ML-r²SCAN0 gives monoclinic Hf8Th6Zr3O34 in P2_1/c a static dielectric constant of 21.5.

ML-r²SCAN gives K2LiAl6Co3O15 in P1 a static dielectric constant of 7.9.

ML-r²SCAN and r²SCAN+rVV10 gives orthorhombic ordered AlAs0.75P0.25 in Pmm2 a static dielectric constant of 10.2.

ML-r²SCAN+U and HSE06 predicts that Ca5Ni2O9 in P321 has a static dielectric constant of 13.9.